Values estimated by a neural network for materials that may not exist (not calculations)

tetragonal MnCrSbO$_{6}$ in P4$_{2}$nm | ML-r2SCAN+U | hole effective mass m$_{h}$* 6 mₑ
Al(001)/Ti-terminated Ti$_{2}$GaC(0001) interface | ML-r2SCAN+rVV10 (remark: this method failed a lab check) | ideal work of separation 4.0 J/m2
Al3Ga3AsO12 in P212121 | ML-r²SCAN | estimated bandgap energy 0.5 eV
BaY2Al3Si2Pt5 in Cmce | ML-r²SCAN | estimated bandgap energy 0.0 eV
ZrCoSi3 in Cmmm, (100) surface | ML-RPBE | OH adsorption energy (RPBE) -1.2 eV
SrMoO4 in Cmcm | ML-HSE06 | estimated bandgap energy 5.6 eV
MgPd on an InAs(001) substrate | ML-r²SCAN | areal energy density of the interface 0.6 J/m2
monoclinic Cd$_{3}$GeBr$_{8}$ in P2$_{1}$/m | ML-HSE06 | estimated bandgap energy 3.4 eV
orthorhombic TlAsS$_{3}$ in Pnma, at 300 K | ML-r2SCAN+rVV10 | κ$_{lat}$ without phonon-isotope scattering 0.6 W m-1 K-1
orthorhombic K$_{2}$AuRb in Cmcm, K vacancy migration, ion charge: 1, path: the easiest | ML-r2SCAN+rVV10 on a learned potential's paths | activation energy for migration 0.3 eV
orthorhombic BaVBiTeS in Pmm2 | ML-optB86b-vdW | E$_{f}$ -1.0 eV/atom
monoclinic Mg$_{3}$GaN$_{3}$ in Cc | ML-r²SCAN (remark: without LO-TO splitting) | maximum zone-center phonon frequency (no LO-TO splitting) 703 cm⁻¹
monoclinic Cu$_{3}$MgRh$_{2}$O$_{6}$ in C2/m | ML-r²SCAN | shear modulus μ 46 GPa
monoclinic CdZn$_{4}$N$_{2}$H$_{4}$Br$_{2}$ in C2/m, Br vacancy | ML-DD-RSH-CAM (remark: further charges may be stable) | (0/-1) CTL above the VBM 3.6 eV
Ni5Ga2As in Cmmm | ML-r²SCAN | estimated bandgap energy 0.0 eV
monolayer SnSe on ZrSiSe | ML-r2SCAN+rVV10 with HSE06 band edges (remark: this method failed a lab check) | electron barrier height 1.4 eV
Pt(111) on BaO(001) (rock salt structure) | ML-r2SCAN+rVV10 with HSE06 band edges | electron barrier height 2.1 eV
amorphous Zn76In15Mg9 oxide | ML-r2SCAN+rVV10 (remark: a learned potential made the glass) | mass density (ρ) 5.6 g/cm3
hexagonal Zr$_{6}$BAs$_{2}$ in P$\bar{6}$2m | ML-r²SCAN | compression modulus 137 GPa
monoclinic ordered GeBr$_{0.5}$Cl$_{1.5}$ in C2/m | ML-r2SCAN+rVV10 | compression modulus 13 GPa
pyrite-type PtAs$_{2}$(100) on orthorhombic CoB(110) | ML-r2SCAN+rVV10 (remark: this method failed a lab check) | ideal work of separation 2.7 J/m2
triclinic NiSiO$_{4}$ (2$\bar{1}$0) surface in P1 | ML-RPBE | E$_{ads}$(H) from RPBE -2.1 eV
olivine Mn$_{2}$GeS$_{4}$ | ML-HSE06 | estimated bandgap energy 2.1 eV
non-crystalline SiBO$_{x}$N$_{y}$ (Si:B = 55:45, O:N = 68:32) | ML-r2SCAN with HSE06's shift (remark: a learned potential made the glass; this method failed a lab check) | estimated optical gap E$_{opt}$ from Tauc extrapolation 5.4 eV
hexagonal NbAuGa in P$\bar{6}$m2 | ML-r²SCAN | plasma energy ħω_p 3.2 eV
Y2ZrS5 in Pnma, (001) surface | ML-r²SCAN | specific surface energy 0.6 J/m2
V5W2Ir in Fmm2 | ML-r²SCAN | compression modulus 261 GPa
monoclinic Hf$_{4}$CuSi$_{4}$ (001) surface in C2/m | ML-r²SCAN | E$_{vac}$ − E$_{F}$ 4.2 eV
NiTe$_{2}$ contact to 1L-PtTe$_{2}$ | ML-r2SCAN+rVV10 | unrelaxed interfacial cleavage energy 0.4 J/m2
rhombohedral AgAsO$_{3}$ in R3m | ML-r2SCANh (remark: without LO-TO splitting) | maximum zone-center phonon frequency (no LO-TO splitting) 768 cm⁻¹
non-crystalline Ga$_{0.06}$Ge$_{0.17}$Si$_{0.08}$Te$_{0.14}$Se$_{0.55}$ | ML-r2SCAN+D3 (remark: a learned potential made the glass) | estimated E$_{g}$ (without band tails) 1.5 eV
Er2SnO5 in Pnma, (302) surface, from the bulk band edges | ML-r²SCAN (remark: 4f levels left out) | ionization energy 6.6 eV